Surrogate-model predictions

[ML-HSE06] Ga2O3 (C2/m), B migration by the interstitial mechanism, β-phase, charge +1: activation energy for migration = 1.36 eV
[ML-estimated HSE06] SnO, Mg on interstitial sites in the +2 charge state, tetragonal: migration barrier = 0.65 eV
[ML-estimated r2SCAN] SnO2 (P42/mnm), S hopping via vacancies, rutile, on O's site, paired with a vacancy of O, charge 0: energy barrier for diffusion (excluding formation) = 2.99 eV
[ML-r2SCAN] diamond, Re_i^0: activation energy for migration = 3.06 eV
[ML-predicted r2SCAN] Ge, Si(i)(0), diamond-cubic: migration barrier = 0.67 eV
[ML-estimated HSE06] ZrO2 (P21/c), S migration by the vacancy mechanism, monoclinic, on O's site, paired with a vacancy of O, charge -2: migration energy = 3.12 eV
[ML-r2SCAN] YOF (R-3m), arsenic migration by the interstitial mechanism, rhombohedral, charge -1: diffusion barrier = 1.65 eV
[estimated r2SCAN] TaN (P-6m2), Ru_N with a neighbouring V_N, WC-type: long-range migration barrier = 4.58 eV